Surrogate-model predictions for possibly hypothetical materials

Crystal	Space group	System	Method	Surface energy [J/m²]
SrCo2Be	R-3m	(10-17) surface	ML-r²SCAN	1.1
ThHfZrN4	Cmc21	(011) surface	ML-r²SCAN	1.5